# Output of a DFT surrogate (not calculations)

With ML-DFT (r2SCAN), we obtain for HfCeO₄ (Pma2) (at 300 K) a κ_lat without phonon-isotope scattering of 5.2 W m-1 K-1.